Formula; Symmetry; System; Functional; Surface energy [J/m²]
Co8GaGe; Amm2; (001) surface; ML-r2SCAN; 1.59